Q: What does ML-r2SCAN, averaged at 300 K, over all directions give for MgCaO<sub>2</sub> (space group R-3m)?
A: The average effective mass of holes is 1.68 m_0.

Task: estimate the ML-r2SCAN result for NaLi3ZnTeO6 (space group C2).
Answer: effective mass of a hole (m*<sub>h</sub>) 4.6 m_0

Q: What does ML-r2SCAN give for KMgScF<sub>6</sub> (space group P-31c)?
A: The effective mass of a hole (m*<sub>h</sub>) is 27.3 m_0.

Task: estimate the ML-r2SCAN result for Y<sub>6</sub>ZrO<sub>12</sub> (space group R-3).
Answer: effective mass of a hole (m*<sub>h</sub>) 4.3 m_0

Q: What does an ML model of a calculation of effective masses (r2SCAN on HSE06's structure, without spin-orbit coupling) give for LiLaO<sub>2</sub> (space group P4/mmm)?
A: The average effective mass of holes is 1.18 m_0.

Q: What does ML-HSE06 with spin-orbit coupling where it matters, averaged at 300 K, over all directions give for Al<sub>10</sub>Te<sub>3</sub>As<sub>6</sub>S<sub>3</sub> (space group C2/m) (carriers: holes)?
A: The HSE06 mean hole effective mass m<sub>h</sub>* is 0.71 m_0.

Q: What does ML-HSE06 with spin-orbit coupling where it matters, averaged at 300 K, over all directions give for BaPt (space group Fm-3m)?
A: The HSE06 mean hole effective mass m<sub>h</sub>* is 0.294 m_0.

Q: What does ML-r2SCAN+rVV10 give for CsK<sub>7</sub>Rb<sub>8</sub>Te<sub>8</sub> (space group P-1)?
A: The effective mass of a hole (m*<sub>h</sub>) is 6.1 m_0.

Q: What does ML-r2SCAN give for BaUFeO6 (space group P-31c)?
A: The effective mass of a hole (m*<sub>h</sub>) is 4.7 m_0.

Task: estimate the ML-r2SCAN result for Ca<sub>4</sub>AsPS (space group I4mm).
Answer: effective mass of a hole (m*<sub>h</sub>) 0.77 m_0

Task: estimate the ML-r2SCAN result for KRb2C3 (space group P4/mmm).
Answer: effective mass of a hole (m*<sub>h</sub>) 2.05 m_0

Task: estimate the ML model of a calculation of effective masses (r2SCAN on HSE06's structure, without spin-orbit coupling) result for BP (space group F-43m).
Answer: average effective mass of holes 0.37 m_0

Task: estimate the ML-r2SCAN+rVV10 result for GaAlTe<sub>2</sub> (space group P1).
Answer: effective mass of a hole (m*<sub>h</sub>) 0.55 m_0

Task: estimate the ML-r2SCAN+rVV10 result for C<sub>17</sub>H<sub>18</sub>O<sub>4</sub> (space group Cc).
Answer: effective mass of a hole (m*<sub>h</sub>) 12.6 m_0

Q: What does ML-r2SCAN give for K3Mg3H18Ir2Au (space group Pbcm)?
A: The effective mass of a hole (m*<sub>h</sub>) is 4.3 m_0.

Q: What does ML-r2SCAN+rVV10 give for C<sub>8</sub>H<sub>9</sub>ClO<sub>2</sub> (space group Pnma)?
A: The effective mass of a hole (m*<sub>h</sub>) is 7.3 m_0.

Task: estimate the ML-r2SCAN+U result for ZnHfP2O7 (space group P21/c).
Answer: effective mass of a hole (m*<sub>h</sub>) 4.2 m_0

Q: What does ML-r2SCAN give for CsAl3As6O20 (space group Aea2)?
A: The effective mass of a hole (m*<sub>h</sub>) is 6.1 m_0.

Q: What does ML-r2SCAN give for Mn<sub>5</sub>Zn<sub>5</sub>Bi<sub>20</sub>S<sub>24</sub>O<sub>16</sub> (space group F-43m)?
A: The effective mass of a hole (m*<sub>h</sub>) is 5.4 m_0.

Task: estimate the ML-r2SCAN result for AgZnGaF<sub>6</sub> (space group P-31c).
Answer: effective mass of a hole (m*<sub>h</sub>) 6.2 m_0

Q: What does ML-r2SCAN give for rhombohedral neodymium aluminum borate?
A: The effective mass of a hole (m*<sub>h</sub>) is 7.5 m_0.

Task: estimate the ML-r2SCAN result for SrGdMg<sub>4</sub>SbO<sub>9</sub> (space group P1).
Answer: effective mass of a hole (m*<sub>h</sub>) 5.4 m_0

Q: What does ML-r2SCAN give for Mg2MnN3 (space group Cmc21)?
A: The effective mass of a hole (m*<sub>h</sub>) is 2.41 m_0.

Q: What does ML-r2SCAN+U give for BeNiO<sub>3</sub> (space group P-1)?
A: The effective mass of a hole (m*<sub>h</sub>) is 2.90 m_0.